Surrogate-model predictions

ML-estimated r2SCAN+rVV10 gives R-3m As(0001) on P3121 Se(10-10) (remark: this method failed a lab check: work of separation) a W_sep of 0.31 J/m².